Estimated by a model fitted to DFT

ML-HSE06 predicts that one Co atom in an interstitial position immediately neighbouring interstitial Li in hexagonal La2O3 has a binding energy (positive if they attract) (Co_i(+3) + Li_i(+1) → Co_i–Li_i(+4)) of -0.2 eV.

surrogate HSE06 gives the first-neighbour pair formed by the Si_W substitutional defect and Mn on the W sublattice in 2H-WSe2 (P63/mmc) an equilibrium binding energy at the valence band's top of -0.02 eV.

ML-estimated HSE06 gives interstitial Cu next to interstitial Li in monoclinic HfO2 (P21/c) a defect-pair binding energy for Cu_i(+3) + Li_i(+1) → Cu_i–Li_i(+4) of -0.4 eV.

ML-predicted HSE06 gives the In_Zr-Lu_Zr complex in monoclinic ZrO2 a pair binding energy at total charge -2 of -0.13 eV.

estimated HSE06 gives C on the O sublattice paired with C on the Ga sublattice at nearest-neighbour distance in β-Ga2O3 (C2/m) a binding energy (Fermi level at the host's own trapped hole's level) of 0.96 eV.

ML-estimated HSE06 predicts that As on Ga's site next to Mg on Zn's site in InGaZnO4 (P2/m) (an ordered alloy) has a neutral complex dissociation energy of 0.06 eV.

estimated HSE06 predicts that Ti on C's site next to vanadium (V, which isn't a vacancy) on Si's site in 4H-SiC (P63mc) has a binding energy E_b (Ti_{C}⁺ + vanadium_{Si}⁺ ⇌ (Ti_{C}-vanadium_{Si})²⁺, > 0 is attractive) of 0.77 eV.

surrogate HSE06 predicts that Ta in place of one Cu atom paired with interstitial Na in cuprite Cu2O has a charge-neutral pair binding energy of 0.09 eV.

ML-HSE06 predicts that a complex of a Ge atom occupying a Si site and a Re_Hf substitution in HfSiO4 (I41/amd) has an energy gain upon Ge_Si(0) + Re_Hf(+2) → Ge_Si–Re_Hf(+2) of 0.08 eV.

estimated HSE06 predicts that In on Y's site next to Mg on Y's site in cubic Y2O3 (Ia-3) has a binding energy of the complex formed via In_Y(0) + Mg_Y(+1) → In_Y–Mg_Y(+1) of 0.37 eV.

ML-predicted HSE06 predicts that the Li_Ga-N_i pair in zinc-blende GaP has a fixed-charge binding energy (q = +1) of 1.68 eV.

estimated HSE06 gives the Ti-on-Ga substitution and the Sr-on-Ga substitution side by side in wurtzite GaN a binding energy (positive if they attract) (Sr_Ga(-1) + Ti_Ga(+1) → Sr_Ga–Ti_Ga(0)) of 0.75 eV.

ML-HSE06 gives the nearest-neighbour configuration of the Co_i defect and a single Be atom replacing Si in diamond cubic Si (Fd-3m) a binding energy for E_F pinned at mid-gap of 1.15 eV.

surrogate HSE06 predicts that a Ba atom occupying a Si site paired with C in place of one Si atom in α-quartz SiO2 (P3221) has an energy lowering upon pairing, Ba_Si(0) + C_Si(0) → Ba_Si–C_Si(0) of 2.09 eV.

surrogate HSE06 gives the F_O-Lu_Ge pair in quartz-type GeO2 a complex binding energy, F_O(+1) + Lu_Ge(0) → F_O–Lu_Ge(+1) of 1.32 eV.

ML-HSE06 gives P on O's site next to Zr on Mg's site in periclase (MgO) a binding energy (positive if they attract) (P_O(0) + Zr_Mg(+2) → P_O–Zr_Mg(+2)) of 0.41 eV.

ML-predicted HSE06 gives a vacant Al site beside a vacant Al site in θ-Al2O3 a binding energy, neutral complex from neutral partners of 1.12 eV.

ML-estimated HSE06 gives F in place of one S atom paired with substitutional O on the S sublattice in 2H-WS2 (P63/mmc) a binding energy for F_S(-1) + O_S(0) → F_S–O_S(-1) of 0.32 eV.

ML-HSE06 predicts that a complex of the N vacancy and a Mn_i interstitial in wurtzite AlN has a binding energy for v_N(+1) + Mn_i(+1) → v_N–Mn_i(+2) of 0.89 eV.

ML-predicted HSE06 gives the Ga_In-V_In complex in bixbyite In2O3 (Ia-3) a fixed-charge binding energy for Ga_In(0) + v_In(0) → Ga_In–v_In(0) of 0.35 eV.

surrogate HSE06 gives the nearest-neighbour pair of B substituting for Hf and a single Mg atom replacing Hf in Hf0.5Zr0.5O2 in hafnia's polar orthorhombic form, with Hf and Zr in alternate (001) planes an energy lowering upon pairing, B_Hf(0) + Mg_Hf(-1) → B_Hf–Mg_Hf(-1) of 1.37 eV.

ML-estimated HSE06 predicts that the Se_Te-Co_i complex in zinc-blende CdTe (F-43m) has a binding energy associated with Se_Te(0) + Co_i(+2) → Se_Te–Co_i(+2) of 0.05 eV.

ML-predicted HSE06 predicts that the first-neighbour pair formed by Cl substituting for O and a single O vacancy in rutile SnO2 has a charge-neutral pair binding energy of 0.42 eV.

ML-HSE06 predicts that the first-neighbour pair formed by Te on the Ge sublattice and one Re atom in place of a host Ge atom in Ge-I has a complex binding energy with E_F at the valence band's top of -0.35 eV.

ML-estimated HSE06 predicts that the first-neighbour pair formed by Al at a site normally held by Zn and the Be_Zn substitutional defect in wurtzite ZnO has a binding energy for all-neutral constituents of -0.02 eV.

ML-HSE06 gives a complex of lithium at a molybdenum site and a fluorine interstitial in 2H-MoS2 (P63/mmc) a binding energy associated with Li_Mo(0) + F_i(-1) + h⁺ → Li_Mo–F_i(0) of 1.17 eV.

ML-predicted HSE06 gives the Al_Ga-Ga_As complex in cubic GaAs a binding energy (attraction positive) for Al_Ga(0) + Ga_As(+1) → Al_Ga–Ga_As(+1) of 0.18 eV.

ML-HSE06 predicts that the first-neighbour pair formed by C on the Si sublattice and Ga occupying one Si site in SiGe, ordered as zinc blende (the real alloy is random) has an energy released by the reaction C_Si(0) + Ga_Si(-1) → C_Si–Ga_Si(-1) of 0.09 eV.

ML-predicted HSE06 predicts that a single Sr atom replacing Zn and the F interstitial side by side in ZnTe (F-43m) has an association energy for Sr_Zn(0) + F_i(0) → Sr_Zn–F_i(0) of 0.37 eV.

surrogate HSE06 gives a Zr_B substitution beside substitutional Lu on the B sublattice in cubic BN a Fermi-level-dependent binding energy at the valence band's top of 0.16 eV.

ML-estimated HSE06 predicts that one Ga atom in place of a host Si atom with a vacant Si site as its nearest neighbour in beta-Si3N4 has a fixed-charge binding energy (q = -4) of -1.26 eV.